Machine-learning estimates, not calculations

Formula	Space group	Case	Functional	Result
monoclinic HfO₂	P2₁/c	Sr–Be defect pair (Sr_{Hf}–Beᵢ)	ML-estimated HSE06	binding energy (positive if they attract) (Sr_Hf(-2) + Be_i(+2) → Sr_Hf–Be_i(0)) 1.34 eV
ordered Hf₀.₅Zr₀.₅O₂	Pc	Al–Cd defect pair (Al_{Hf}–Cd_{Hf}), ordered arrangement of the alloy atoms	ML-predicted HSE06	binding energy (positive if they attract) (Fermi level at the host's own trapped hole's level) 0.97 eV
C	Fd-3m	Ag on C's site next to interstitial K	surrogate HSE06	binding energy (positive if they attract) (between neutral defects) 6.4 eV
corundum (Al₂O₃)	-	Re–Zr defect pair (Re_{Al}–Zr_{Al})	surrogate HSE06	binding energy (positive if they attract) (Fermi level at mid-gap) -0.01 eV
4H-SiC	P63mc	Sb on C's site next to Ti on Si's site	ML-predicted HSE06	binding energy (positive if they attract) (Fermi level at the conduction band's bottom) 1.19 eV
monoclinic O₂Zr	P2₁/c	Si–vacancy defect pair (Si_{O}–V_{O})	surrogate HSE06	binding energy (positive if they attract) (Si_O(0) + v_O(+2) → Si_O–v_O(+2)) 1.32 eV
Si2N2O	Cmc21	Ag on Si's site next to Ti on Si's site	surrogate HSE06	binding energy (positive if they attract) (Ag_Si(-1) + Ti_Si(0) → Ag_Si–Ti_Si(-1)) 0.61 eV
α-BeO	-	Ti–vacancy defect pair (Ti_{Be}–V_{Be})	estimated HSE06	binding energy (positive if they attract) (Ti_Be(+2) + v_Be(-1) → Ti_Be–v_Be(+1)) 1.92 eV
bixbyite In₂O₃	Ia3̄	Hf–Mn defect pair (Hf_{In}–Mn_{In})	ML-predicted HSE06	binding energy (positive if they attract) (Hf_In(+1) + Mn_In(0) → Hf_In–Mn_In(+1)) 0.12 eV
3C-GaP	-	vacancy–K defect pair (V_{Ga}–Kᵢ)	estimated HSE06	binding energy (positive if they attract) (v_Ga(-1) + K_i(+1) → v_Ga–K_i(0)) 1.07 eV
monoclinic Ga₂O₃	-	Mo–N defect pair (Mo_{Ga}–N_{O})	ML-predicted HSE06	binding energy (positive if they attract) (Mo_Ga(0) + N_O(-1) → Mo_Ga–N_O(-1)) 0.08 eV
beta-Si3N4	P63/m	P on N's site next to a vacancy of N	ML-predicted HSE06	binding energy (positive if they attract) (Fermi level at the valence band's top) -0.64 eV
HfSiO4	I41/amd	Fe on Hf's site next to Nb on Hf's site	ML-predicted HSE06	binding energy (positive if they attract) (Fe_Hf(-1) + Nb_Hf(+1) → Fe_Hf–Nb_Hf(0)) 0.36 eV
wurtzite GaN	-	Mg–O defect pair (Mg_{Ga}–Oᵢ)	estimated HSE06	binding energy (positive if they attract) (Mg_Ga(-1) + O_i(-2) → Mg_Ga–O_i(-3)) -0.62 eV
cubic AsGa	-	Al–B defect pair (Al_{Ga}–B_{Ga})	surrogate HSE06	binding energy (positive if they attract) (Al_Ga(0) + B_Ga(0) → Al_Ga–B_Ga(0)) -0.02 eV
cubic AsB	-	Ga–H defect pair (Ga_{B}–Hᵢ)	surrogate HSE06	binding energy (positive if they attract) (Ga_B(0) + H_i(-1) → Ga_B–H_i(-1)) 0.11 eV
BN	F-43m	Fe on B's site next to Ga on B's site	ML-predicted HSE06	binding energy (positive if they attract) (Fe_B(0) + Ga_B(0) → Fe_B–Ga_B(0)) 0.03 eV
zinc-blende ZnS	F-43m	Mg on Zn's site next to interstitial Fe	surrogate HSE06	binding energy (positive if they attract) (Mg_Zn(0) + Fe_i(+1) → Mg_Zn–Fe_i(+1)) 0.12 eV
rhombohedral AlLaO₃	R3̄c	Fe–Mg defect pair (Fe_{La}–Mg_{La})	surrogate HSE06	binding energy (positive if they attract) (Fe_La(-2) + Mg_La(-1) → Fe_La–Mg_La(-3)) -0.05 eV
2H-MoS₂	P6₃/mmc	Be–Cl defect pair (Be_{Mo}–Cl_{S})	ML-estimated HSE06	binding energy (positive if they attract) (Fermi level at the conduction band's bottom) 1.32 eV
α-quartz O₂Si	-	P–Zr defect pair (P_{O}–Zr_{Si})	surrogate HSE06	binding energy (positive if they attract) (Fermi level at the conduction band's bottom) 0.2 eV
alpha-quartz GeO2	P3121	Nb on Ge's site next to Se on O's site	ML-predicted HSE06	binding energy (positive if they attract) (Fermi level at the host's own trapped hole's level) -0.64 eV
CaF2	Fm-3m	Li on Ca's site next to Sn on Ca's site	estimated HSE06	binding energy (positive if they attract) (Li_Ca(-1) + Sn_Ca(0) → Li_Ca–Sn_Ca(-1)) 0.24 eV
diamond-cubic Ge	-	Mn–Co defect pair (Mn_{Ge}–Coᵢ)	ML-predicted HSE06	binding energy (positive if they attract) (Mn_Ge(0) + Co_i(+1) → Mn_Ge–Co_i(+1)) 0.45 eV
wurtzite AlN	-	Hf–La defect pair (Hf_{Al}–La_{Al})	ML-estimated HSE06	binding energy (positive if they attract) (between neutral defects) 0.38 eV
c-Si	-	Au–Cu defect pair (Au_{Si}–Cuᵢ)	estimated HSE06	binding energy (positive if they attract) (Au_Si(0) + Cu_i(+1) → Au_Si–Cu_i(+1)) 0.5 eV
GaInO₄Zn	P2/m	Al–B defect pair (Al_{Ga}–B_{In}), ordered arrangement of the alloy atoms	estimated HSE06	binding energy (positive if they attract) (between neutral defects) 0.03 eV
zircon (O₄SiZr)	-	Ga–N defect pair (Ga_{Zr}–N_{O})	surrogate HSE06	binding energy (positive if they attract) (Ga_Zr(-1) + N_O(-1) → Ga_Zr–N_O(-2)) -0.2 eV